Estimated by a model fitted to DFT

Within ML-estimated r²SCAN+rVV10, P4/mmm MnIr(110) on R-3m CuCrO2(1-102) (remark: this method failed a lab check: work of separation) is found to have a work per unit area to separate the interface into two free surfaces of 2 J/m2.
Within ML-estimated r²SCAN+rVV10, Pd₃Sn(100) with a Ni₃P(110) overlayer is found to have a work per unit area to separate the interface into two free surfaces of 3.02 J/m2.
Within ML-estimated r²SCAN+rVV10, RuTe₂(100) with a Cu(100) overlayer (remark: this method failed a lab check: work of separation) is found to have a work per unit area to separate the interface into two free surfaces of 1.63 J/m2.
Within ML-estimated r²SCAN+rVV10, AgCuS(010) with a Ca₂SnO₄(010) overlayer is found to have a work per unit area to separate the interface into two free surfaces of 0.79 J/m2.
BiS₂(10-1) with a Rh(110) overlayer was studied in ML-estimated r²SCAN+rVV10 (remark: this method failed a lab check: work of separation), where its work per unit area to separate the interface into two free surfaces equals 2.92 J/m2.
cubic PbTiO₃(100) with an In(101) overlayer was studied in ML-estimated r²SCAN+rVV10 (remark: this method failed a lab check: work of separation), where its work per unit area to separate the interface into two free surfaces equals 0.66 J/m2.
NiF₂(100) with a SrCaGe(001) overlayer was studied in ML-estimated r²SCAN+rVV10, where its work per unit area to separate the interface into two free surfaces equals 0.86 J/m2.
P63/mmc Pt2B(0001) on P63/mmc Ti3SiC2(0001) was studied in ML-estimated r²SCAN+rVV10, where its work per unit area to separate the interface into two free surfaces equals 6.07 J/m2.
CaMg₂As₂(0001) with a ZnTe(111)B overlayer was studied in ML-estimated r²SCAN+rVV10, where its work per unit area to separate the interface into two free surfaces equals 0.62 J/m2.
Ti₂C(111) with a LaH₂(111) overlayer was studied in ML-estimated r²SCAN+rVV10, where its work per unit area to separate the interface into two free surfaces equals 2.43 J/m2.
P21/c MoO2(010) on Fm-3m Pt(100) was studied in ML-estimated r²SCAN+rVV10, where its work per unit area to separate the interface into two free surfaces equals 1.82 J/m2.
P63/mcm Zr5Al3C(10-10) on I-42d CdGeAs2(110) was studied in ML-estimated r²SCAN+rVV10 (remark: this method failed a lab check: work of separation), where its work per unit area to separate the interface into two free surfaces equals 2.34 J/m2.
Within ML-estimated r²SCAN+rVV10, P63/mmc Zr2InN(0001) on P63/mmc BaAgP(11-20) (remark: this method failed a lab check: work of separation) is found to have a work per unit area to separate the interface into two free surfaces of 2.43 J/m2.
Pt(110) with an YPt₂(110) overlayer was studied in ML-estimated r²SCAN+rVV10, where its work per unit area to separate the interface into two free surfaces equals 4.61 J/m2.
Within ML-estimated r²SCAN+rVV10, I-43d Y2C3(100) on I-4 Cu2ZnSnSe4(100) (remark: this method failed a lab check: work of separation) is found to have a work per unit area to separate the interface into two free surfaces of 2.1 J/m2.
Fm-3m NiSi2(111) on Cmmm Nb5B6(010) was studied in ML-estimated r²SCAN+rVV10, where its work per unit area to separate the interface into two free surfaces equals 4.14 J/m2.
Within ML-estimated r²SCAN+rVV10, Fm-3m Fe3Al(110) on Cmcm VB(010) is found to have a work per unit area to separate the interface into two free surfaces of 5.46 J/m2.
Within ML-estimated r²SCAN+rVV10, Ta₂Te₃(20-1) with a CoPt(100) overlayer is found to have a work per unit area to separate the interface into two free surfaces of 1.43 J/m2.
Pd(100) with a CoSi₂(111) overlayer was studied in ML-estimated r²SCAN+rVV10, where its work per unit area to separate the interface into two free surfaces equals 4.09 J/m2.
Within ML-estimated r²SCAN+rVV10, CuPd(110) on top of Ta₂B(101) (remark: this method has passed no lab check, and failed one on pairs that react) is found to have a reversible work per unit area to separate the interface into two free surfaces of 4.56 J/m2.
Within ML-estimated r²SCAN+rVV10, Pa-3 FeS2(100) on Pnma Ba3GeO(010) is found to have a work per unit area to separate the interface into two free surfaces of 1.05 J/m2.
Within ML-estimated r²SCAN+rVV10, NdZn(110) with a Nb₃Te(100) overlayer is found to have a work per unit area to separate the interface into two free surfaces of 2.74 J/m2.
Within ML-estimated r²SCAN+rVV10, tetragonal MoO₂(101) with a Pd₄S(110) overlayer is found to have a work per unit area to separate the interface into two free surfaces of 2.14 J/m2.
Fm-3m Pt(111) on P6/mmm YB2(10-10) was studied in ML-estimated r²SCAN+rVV10, where its work per unit area to separate the interface into two free surfaces equals 6.14 J/m2.
P4/mbm Mo3B2(110) on P63/mmc Zr2InN(0001) was studied in ML-estimated r²SCAN+rVV10, where its work per unit area to separate the interface into two free surfaces equals 5.3 J/m2.
Within ML-estimated r²SCAN+rVV10, Sr(001) on top of Pt-terminated PtCoO₂(0001) (remark: this method has passed no lab check, and failed one on pairs that react) is found to have a reversible work per unit area to separate the interface into two free surfaces of 3.33 J/m2.
Bi(0001) with a SrSn(111) overlayer was studied in ML-estimated r²SCAN+rVV10, where its work per unit area to separate the interface into two free surfaces equals 0.63 J/m2.
Within ML-estimated r²SCAN+rVV10, I41/amd CaCrO4(101) on R3m GeTe(11-20) is found to have a work per unit area to separate the interface into two free surfaces of 0.35 J/m2.
Within ML-estimated r²SCAN+rVV10, Pa-3 PtAs2(110) on F-43m SiC(110) is found to have a work per unit area to separate the interface into two free surfaces of 3.09 J/m2.
Within ML-estimated r²SCAN+rVV10, body-centered cubic W(110) with a Fe₃Al(100) overlayer is found to have a work per unit area to separate the interface into two free surfaces of 4.82 J/m2.
Fm-3m Al(111) on Pm-3m MgAg(100) was studied in ML-estimated r²SCAN+rVV10, where its work per unit area to separate the interface into two free surfaces equals 1.89 J/m2.
Within ML-estimated r²SCAN+rVV10, Zr(10-11) with a Ti₅Si₄(100) overlayer is found to have a work per unit area to separate the interface into two free surfaces of 4.17 J/m2.